compound  symmetry  theory  frequency of the strongest IR mode [cm-1]
Rb5Tb5Cd2Hg3Te15  Immm, #71  ML-r2SCAN+rVV10 and r2SCAN  101
Cu2BaSnSe4 (copper barium tin selenide)  I-4, #82  ML-r2SCAN+rVV10 and r2SCAN  203
Ba2ZnSbP  Cmc21, #36  ML-r2SCAN+rVV10 and r2SCAN  256
Zn2AlCo3Se8  R-3m  ML-r2SCAN and PBEsol+U  287
CsKSiTeSeS  Pmm2, #25  ML-r2SCAN+U+rVV10 and PBEsol+U  493
BaBi2Al2O7 (barium bismuth aluminum oxide)  C2, #5  ML-r2SCAN  732
CaTi2CoO8  P1  ML-r2SCAN+U and HSE06  549
BiInS3 (bismuth indium sulfide)  Ama2, #40  ML-r2SCAN+rVV10 and r2SCAN  140
Na3La2(BO3)3  Amm2, #38  ML-r2SCAN  1251
AgCuZnSiS4  I-4, #82  ML-r2SCAN  467
AcMg2TaN4 (actinium magnesium tantalum nitride)  Pmn21, #31  ML-r2SCAN  620
K2Mn3Se4  Fddd  ML-r2SCAN+rVV10 and r2SCAN  208
Sr2ZnTe3 (strontium zinc telluride)  Pnma, #62  ML-r2SCAN+rVV10 and r2SCAN  121
BaWF6 (barium tungsten fluoride)  R-3, #148  ML-r2SCAN+U and HSE06  492
Mg2In2O5 (magnesium indium oxide)  Ima2, #46  ML-r2SCAN  397
BaSb2O4  P21/c, #14  ML-r2SCAN  406
Ba3Sr3Sc2Rh2O12  Pm, #6  ML-r2SCAN  517
KRhF6 (potassium rhodium fluoride)  R-3, #148  ML-r2SCAN and HSE06  608
K5(PO4)Te  P1, #1  ML-r2SCAN  1030
Ga2V4O9 (gallium vanadium oxide)  C2/c, #15  ML-r2SCAN+U and HSE06  460
CsFe3(SO4)2(OH)6  R-3m  ML-r2SCAN+U and HSE06  1767
Nd2Ti2O7 (neodymium titanium oxide)  I41/a, #88  ML-r2SCAN+U and HSE06  274
BaIn2Se4 (barium indium selenide)  I-42d, #122  ML-r2SCAN+rVV10 and r2SCAN  170
Sc6CoCl10 (scandium cobalt chloride)  P-1, #2  ML-r2SCAN+rVV10 and HSE06  280
SbVO5  P4/n  ML-r2SCAN  795
KTi2VN4O  P-1, #2  ML-r2SCAN  471
RbH2AsO2  C2/c, #15  ML-r2SCAN  1759
Ca2LuRuO6 (calcium lutetium ruthenium oxide)  P21/c, #14  ML-r2SCAN and HSE06  514
Li2CN2  C2/m, #12  ML-r2SCAN  2132
Zn2InCr3Se8 (zinc indium chromium selenide)  R-3m, #166  ML-r2SCAN and PBEsol+U  239
Sc4Ge3O12  P-1  ML-r2SCAN  510
CaBiF5  Cc  ML-r2SCAN  287